Estimated by a model fitted to DFT

compound & functional & remark & result \\
\hline
ZrIr$_{3}$(100)/CoGe(001) & ML-estimated r2SCAN+rVV10 & - & ideal work of separation (W$_{sep}$) 4.9 J/m² \\
Cmcm SrSn(010) on P4/mmm K2PdCl4(100) & ML-estimated r2SCAN+rVV10 & this method failed a lab check: work of separation & ideal work of separation (W$_{sep}$) 0.9 J/m² \\
Cu(111) on TiSi2(001) (C54 structure) & ML-estimated r2SCAN+rVV10 & this method has passed no lab check, and failed one on pairs that react & separation work 3.1 J/m² \\
Pnma IrSi(101) on P63/mmc Mg(0001) & ML-estimated r2SCAN+rVV10 & - & ideal work of separation (W$_{sep}$) 2.2 J/m² \\
NiTe$_{2}$(0001)/SrZn$_{2}$As$_{2}$(0001) & ML-estimated r2SCAN+rVV10 & this method failed a lab check: work of separation & ideal work of separation (W$_{sep}$) 0.5 J/m² \\
Fm-3m Yb(111) on P63/mmc Ru(0001) & ML-estimated r2SCAN+rVV10 & - & ideal work of separation (W$_{sep}$) 3.3 J/m² \\
molybdenum disilicide-type WSi$_{2}$(101) covered by Ca(001) & ML-estimated r2SCAN+rVV10 & this method has passed no lab check, and failed one on pairs that react & separation work 2.3 J/m² \\
TaMoN(001)/LaGa$_{2}$(0001) & ML-estimated r2SCAN+rVV10 & - & ideal work of separation (W$_{sep}$) 1.8 J/m² \\
Zr$_{2}$Se(100)/Fe(111) & ML-estimated r2SCAN+rVV10 & - & ideal work of separation (W$_{sep}$) 2.7 J/m² \\
R-3m PtTe(0001) on I-42d AgGaSe2(101) & ML-estimated r2SCAN+rVV10 & this method failed a lab check: work of separation & ideal work of separation (W$_{sep}$) 0.4 J/m² \\
YB$_{4}$(001)/Ag$_{2}$BaGeS$_{4}$(001) & ML-estimated r2SCAN+rVV10 & this method failed a lab check: work of separation & ideal work of separation (W$_{sep}$) 2.3 J/m² \\
P63/mmc Na3P(0001) on I-42d CuPN2(100) & ML-estimated r2SCAN+rVV10 & - & ideal work of separation (W$_{sep}$) 2.3 J/m² \\
MoSi$_{2}$(001)/CaO(100) & ML-estimated r2SCAN+rVV10 & this method failed a lab check: work of separation & ideal work of separation (W$_{sep}$) 0.9 J/m² \\
YH$_{2}$(111)/HfTe$_{3}$(001) & ML-estimated r2SCAN+rVV10 & - & ideal work of separation (W$_{sep}$) 1.2 J/m² \\
PrB$_{6}$(111)/ZnPdF$_{6}$(0001) & ML-estimated r2SCAN+rVV10 & this method failed a lab check: work of separation & ideal work of separation (W$_{sep}$) 3.2 J/m² \\
NbB(010)/Ir(111) & ML-estimated r2SCAN+rVV10 & - & ideal work of separation (W$_{sep}$) 5.8 J/m² \\